Throughout this document, values are a machine-learned model's estimates of what the named functional would produce, not calculations or measurements. Some random noise has been added.

For the defect-pair binding energy of a defect pair in Si with a substitutional Pd atom next to a single Ta interstitial (remark: all defects neutral), ML-predicted HSE06 yields 1.7 eV.
The ML-predicted HSE06 number for the binding energy (neutral pair relative to its separate neutral parts, positive if bound) of a pair of adjacent defects in SiGe, ordered as zinc blende (the real alloy is random) comprising Ru substituting for Si and the Se_Si substitutional defect is 1.7 eV.
The ML-predicted HSE06 full dissociation energy (cost of separating the cluster into a vacancy and individual dopants, all neutral) for a vacancy with one Sb and one Se on neighbouring lattice sites in Ge is 4.0 eV.
Entry for Sr at a site normally held by Ge and substitutional In side by side in Ge: ML-predicted HSE06 neutral-pair binding energy = 0.6 eV.
System: Fe on the Si sublattice directly beside Sc occupying one Si site in Si (Fd-3m) (remark: all defects neutral); functional: ML-predicted HSE06; defect-defect binding energy: about 1.6 eV.
For the nearest-neighbour configuration of Al substituting for Ge and the N_i defect in SiGe, ordered as zinc blende (the real alloy is random), we find the ML-predicted HSE06 pair binding energy (neutral charge states, negative if unbound) to be 1.7 eV.
What does ML-predicted HSE06 give for the defect binding energy (pair and separate parts all uncharged, positive means bound) of the nearest-neighbour pair of the Se-on-Ge substitution and Zn substituting for Ge in Ge (Fd-3m)? 1.60 eV.
In the case of the complex formed when one Zn atom in an interstitial position joins a vacancy with two P on neighbouring lattice sites in silicon (remark: all defects neutral), the interstitial trapping energy from ML-predicted HSE06 is 5.1 eV.
For the neutral-pair binding energy (positive when the pair is more stable than its separate neutral parts) of the nearest-neighbour pair of interstitial Ta and one Ru atom in place of a host Ge atom in SiGe, ML-predicted HSE06 yields 1.8 eV.
Evaluating the binding energy for substitutional Bi on the Ge site adjacent to Br substituting for Ge in germanium (remark: all defects neutral) with ML-predicted HSE06 gives about 1.19 eV.
With ML-predicted HSE06, the neutral-state binding energy for the Hf-on-Si substitution directly beside one vanadium atom in place of a host Ge atom in SiGe, ordered as zinc blende (the real alloy is random) is 2.10 eV.
With exchange and correlation described by ML-predicted HSE06, the interstitial trapping energy (energy before capture minus energy after, neutral charge states throughout) for interstitial Mn attached to a complex of one vacancy and two As on adjoining lattice sites in Ge is about 3.6 eV.
